Task: estimate the ML-r2SCAN+rVV10 result for the La2NBr(10-10) surface (#166).
Answer: specific surface energy 0.87 J m-2

Q: What does ML-r²SCAN give for Hf2Ti2V4Sn3BC4 (#99)?
A: The predicted band gap Eg is 0.00 eV.

Q: What does ML-r2SCAN+rVV10 give for AlSbTe (#62) (temperature: 300)?
A: The lattice contribution to the thermal conductivity at 300 K (directional average, single isotope per element, r2SCAN + BTE) is 6.5 W/m·K.

Q: What does ML-r²SCAN give for K3AmScF11 (#161)?
A: The hole mass is 34 m_0.

Q: What does ML-r²SCAN give for AlC6N6H3 (#162)?
A: The hole mass is 4.6 m_0.

Q: What does ML-r2SCAN+rVV10 give for the ZnSrTh3N5(11-2) surface (#12)?
A: The work function Φ is 2.19 eV.

Task: estimate the ML-r²SCAN result for the largely disordered MoSr–Al2O3 interface, interfacial oxygen 2 nm⁻² (remark: a learned potential made the glass; this method failed a lab check).
Answer: eWF 3.11 eV

Task: estimate the ML-r²SCAN result for Y2Th2Si4Ir2Ru (#156).
Answer: predicted band gap Eg 0.00 eV

Q: What does ML-r²SCAN give for BaCaPoO3F2 (Pnma)?
A: The me* is 1.62 m_0.

Q: What does ML-r2SCAN+D3 give for Se0.83Bi0.17 glass (remark: a learned potential made the glass)?
A: The energy of formation is -0.05 eV per atom.

Task: estimate the ML-HSE result for KNaOsF6 (P312).
Answer: predicted band gap Eg 2.30 eV

Q: What does ML-r²SCAN give for the Al–Ru antisite pair in Ru3ZnAl4 (#123) (charge: 0)?
A: The antisite pair formation energy (nearby sites) is 1.96 eV.

Q: What does ML-r²SCAN give for the Ni3La–HfO2 interface (remark: a learned potential made the glass)?
A: The unrelaxed work of separation is 2.49 J m-2.

Task: estimate the ML-r2SCANh result for AsTe2 (#5).
Answer: static relative permittivity 25.8

Q: What does ML-r2SCAN+rVV10 give for the Td-WTe2/monolayer MoS2 junction?
A: The unrelaxed work of separation W_sep is 0.27 J m-2.

Q: What does ML-r2SCAN+rVV10 give for amorphous Zr61Al22La17 oxide (remark: a learned potential made the glass)?
A: The formation energy E_f is -3.61 eV per atom.